Estimates, from a fitted model

For each compound: ML-estimated Young's modulus [gigapascals]; ML-estimated thermal conductivity [W/(m K)]; ML-estimated formation enthalpy [eV/atom]
La2CeO6Cl = 118 2.83 -3.3
Ti₀.₉₆V₀.₀₄C₀.₉₇ = 457 36.7 -1.0
Ta₄PtC₅ = 356 21.4 -0.49
Sc₅Sn₀.₀₃Ge₃.₉₇ [Pnma, No. 62] = 133 2.09 -0.9
Zr₄HfC₄N = 425 29.5 -1.3
Ta₀.₃₃Fe₀.₄₅Al₀.₂₀₂₄H₀.₀₁₇₆ = 271 7.4 -0.28
Nb₀.₈₄₀₇Ta₀.₀₄₄₃B₂ = 534 82 -0.72
Ta₀.₂Mo₀.₈C = 518 39.8 -0.28
TiTa4C5 = 524 43.1 -0.8
Pt₀.₈₇Cu₀.₁₃ = 204 64 -0.04
Ce₆IrPdO₁₃ = 151 2.65 -3.1
ZrTa₂O₇ = 231 3.26 -3.3
TbSn₀.₅₇Ge₁.₄₃ = 106 16.7 -0.71
CaSm₂Bi₂O₇ = 106 1.07 -2.6
Cr₃Si₂ = 291 5.8 -0.31
HfTiWC₃ = 480 16.9 -0.76
Ce₆Mn₂₃ = 107 3.92 -0.15
Rb₂Ca₂Se₃O₁₂ = 47.1 1.45 -1.8
Hf₄ZrCO₄ [Fm3̄m, No. 225] = 283 13.6 -2.6
VAlWO₇ [P1̄, No. 2] = 95 2.97 -2.5
Ti₂₁InGe₉PN₇ = 246 7.8 -1.1
Al₅Pd₄Pt = 168 35.0 -0.9
Pd3Sn4 = 103 27.2 -0.52
Pt0.42Pd0.58 = 163 61 -0.02